crystal	space group	case	method	remark	result
crystalline W₃Zn/a-Al₂O₃, with 4.5 O/nm² at the interface	-	-	ML-r2SCAN	a learned potential made the glass; this method failed a lab check	effective work function 4.5 eV
Ti/a-HfSiO₄, with 4.5 O/nm² at the interface	-	-	ML-r2SCAN	a learned potential made the glass	unrelaxed work of separation 2.5 J/m²
Mg₃O₄Zn	I4̄2m	-	ML-r2SCAN	-	formation energy -2.6 eV/atom
Mn (elemental manganese)	I4̄3m	dilute Sn solute	ML-r2SCAN	-	heat of solution from its element -0.3 eV
Li in Cu at 500 K	-	-	ML-r2SCAN	-	free energy of segregation to grain boundaries -0.3 eV
trigonal Nd₂O₃(0001) covered by orthorhombic Pd₃B(010)	-	-	ML-r²SCAN+rVV10 with HSE06 band edges	this method failed a lab check; 4f levels left out	electron barrier 2.3 eV
Be₂RaS₃	Cmc2₁	-	ML-r²SCAN and r²SCAN+rVV10	-	static dielectric constant 10
NaVSeO5	P21/c	-	ML-r2SCAN	-	hole mass 5 m_e